These calculated values have been blurred a little, so none is exact.

The approximate HSE06 value of the transition level ε(0/+1) measured from the VBM for boron at a substitutional site adjacent to tellurium at a substitutional site in Si is about 0.93 eV.
The approximate HSE06 number for the transition level ε(−2/−1) measured from the VBM of sulfur incorporated on the phosphorus sublattice adjacent to an indium-site vacancy in InP (remark: S_P–v_In can rearrange into a lower defect) is 0.6 eV.
The predicted transition level ε(−3/−1) measured from the VBM for strontium incorporated on the hafnium sublattice adjacent to an interstitial fluorine atom in monoclinic HfO2 (P21/c) (remark: Sr_Hf–F_i(-1) can rearrange into a lower defect; the host may rearrange around Sr_Hf–F_i(-1); Sr_Hf–F_i can rearrange into a lower defect), using approximate r2SCAN, is 0.92 eV.
If approximate HSE06 is used for a carbon-on-silicon antisite adjacent to oxygen incorporated on the carbon sublattice in 3C-SiC (remark: at or just beyond a band edge in HSE06), the resulting transition level ε(0/+1) measured from the VBM is 2.72 eV.
The approximate HSE06 transition level ε(0/+1) measured from the VBM for fluorine incorporated on the oxygen sublattice adjacent to nitrogen incorporated on the oxygen sublattice in cubic Sc2O3 is about 1.77 eV.
According to approximate HSE06, the transition level ε(−2/−1) measured from the VBM for lutetium incorporated on the hafnium sublattice adjacent to an interstitial fluorine atom in monoclinic HfO2 (remark: the host may rearrange around Lu_Hf–F_i(-1); Lu_Hf–F_i can rearrange into a lower defect) equals about 1.54 eV.
For aluminum incorporated on the silicon sublattice adjacent to titanium incorporated on the hafnium sublattice in HfSiO4 (I41/amd), the transition level ε(+1/+2) measured from the VBM expected from approximate HSE06 is 0.8 eV.
The approximate r2SCAN number for the transition level ε(+1/+3) measured from the VBM of fluorine incorporated on the nitrogen sublattice adjacent to an interstitial hydrogen atom in GaN is 0.72 eV.
